Rough figures, taken from calculations and perturbed at random.

This section concerns aluminum substituted for gallium or indium at the interface between In0.25Ga0.75N and the GaN(0001) substrate (0.71×10¹⁴ per cm²), whose ΔE_seg (In0.25Ga0.75N bulk → interface) in approximate r2SCAN meta-GGA is about 0.0 eV.
Method: approximate HSE06 hybrid DFT; property: ΔE_seg (In0.5Ga0.5P bulk → interface); structure: bismuth substituted for arsenic or phosphorus at the interface between In0.5Ga0.5P and the GaAs(001) substrate (1.56×10¹⁴ per cm²); value: about -0.10 eV.
Here the ΔE_seg (InP bulk → interface) for oxygen substituted for arsenic or phosphorus at the interface between In0.5Al0.5As and the InP(001) substrate (1.43×10¹⁴ per cm²) is given by approximate r2SCAN meta-GGA as about -0.30 eV.
For the dopant segregation energy (interface minus Si bulk) for In_Ge or In_Si at the Si0.75Ge0.25/Si(110) interface (0.6×10¹⁴ per cm²) (remark: the alloy is an ordered stand-in), the approximate r2SCAN meta-GGA value is about -0.1 eV.
If you need the ΔE_seg (Al0.25Ga0.75As bulk → interface) for scandium substituted for aluminum or gallium at the interface between Al0.25Ga0.75As and the GaAs(001) substrate (0.78×10¹⁴ per cm²), approximate r2SCAN meta-GGA gives about 0.0 eV.
This section concerns an interstitial copper atom at the interface of Al0.5Ga0.5As grown on (001)-oriented GaAs (1.56×10¹⁴ per cm²), whose ΔE_seg (GaAs bulk → interface) in approximate r2SCAN meta-GGA is about -0.3 eV.
Approximate HSE06 hybrid DFT puts the ΔE_seg (AlN bulk → interface) for magnesium substituted for aluminum or gallium at the interface between AlN and the GaN(0001) substrate (2.85×10¹⁴ per cm²) at about -0.22 eV.
The approximate r2SCAN meta-GGA value of the ΔE_seg (Si0.75Ge0.25 bulk → interface) for Br as an interstitial at the interface of Si0.75Ge0.25 on Si(001) (0.84×10¹⁴ per cm²) (remark: the alloy is an ordered stand-in) is 0.06 eV.
The short answer is that the approximate HSE06 hybrid DFT ΔE_seg (In0.5Ga0.5As bulk → interface) for bismuth substituted for arsenic or phosphorus at the interface between In0.5Ga0.5As and the InP(001) substrate (1.43×10¹⁴ per cm²) is about 0.1 eV.
Estimated ΔE_seg (Si0.75Ge0.25 bulk → interface) for In_Ge or In_Si at the Si0.75Ge0.25/Si(110) interface (0.6×10¹⁴ per cm²) (remark: the alloy is an ordered stand-in) (approximate r2SCAN meta-GGA): about -0.07 eV.
In the approximate r2SCAN meta-GGA description of P_N at the AlN/GaN(0001) interface (2.85×10¹⁴ per cm²), the ΔE_seg (GaN bulk → interface) is about 0.0 eV.
Approximate HSE06 hybrid DFT puts the ΔE_seg (GaSb bulk → interface) for P_Sb at the InAs/GaSb(001) interface (1.33×10¹⁴ per cm²) at -0.10 eV.
With exchange and correlation described by approximate r2SCAN meta-GGA, the dopant segregation energy (interface minus Ge bulk) for Na as an interstitial at the interface of Si0.5Ge0.5 on Ge(001) (0.78×10¹⁴ per cm²) (remark: the alloy is an ordered stand-in) is -0.1 eV.
